* titanium (P63/mmc), Ge in dilute solid solution: ML-DFT (r2SCAN) heat of solution with respect to the pure elemental solute -1.35 eV
* IrSSb (P213), Va_{S} defect: ML-r2SCAN with HSE06 band edges (remark: further charges may be stable) transition level ε(0/-1) measured from the VBM 1.80 eV
* amorphous Si32.2Al1.3O66.4: ML-DFT (r2SCAN) (remark: a learned potential made the glass) energy of formation (E_form) -2.92 eV/atom
* amorphous Ga16.8In16W4.5O62.7: ML-r2SCAN with HSE06's shift (remark: a learned potential made the glass; this method failed a lab check) estimated Tauc optical gap 3.35 eV
* B2O12W3(0001) surface (P-3): ML-DFT (r2SCAN) ionisation energy 8.86 eV
* HgMg3O8Xe (R-3m): ML-r2SCAN+U bulk modulus B 87 GPa
* InxGa1−xAs (x = 0.875)/Al0.5625Ga0.4375As0.6875P0.3125 heterojunction, strained to In0.012Al0.988As (110): ML-HSE06 + SOC (remark: this method failed a lab check) valence band offset ΔEv (positive if lower in Al0.5625Ga0.4375As0.6875P0.3125) 0.74 eV
* amorphous In75Si21P4 oxide: ML-r2SCAN+rVV10 (remark: a learned potential made the glass) formation energy relative to the pure elements -2.10 eV/atom
* Ge2SmY (Pmn21): ML-DFT (r2SCAN) room-temperature resistivity 35.8 uOhm cm
* CrN2Sb (F-43m): ML-hybrid DFT (HSE06) estimated energy band gap 0.00 eV
* V2ZnC (P63/mmc): ML-DFT (r2SCAN) bulk modulus B 175 GPa
* CsO5Sc3 (Cc): ML-DFT (r2SCAN) (remark: without LO-TO splitting) top zone-centre optical mode 712 cm⁻¹
* amorphous Si24.9Ba3.5Zr3.5Al3.2O65: ML-r2SCAN+rVV10 (remark: a learned potential made the glass) density ρ 2.94 g/cm³
* amorphous La24.5Si11.3Y1.9O62.3: an ML model of a learned potential density ρ 5.27 g/cm³
* VSe2–ML SnS2 interface: ML-r2SCAN+rVV10 unrelaxed separation energy per unit area 0.24 J/m^2
* F-43m InSb(111)A on Pnma CaSnO3(010): ML-r2SCAN+rVV10 with HSE06 band edges valence band offset ΔEv (positive if lower in CaSnO3) 3.24 eV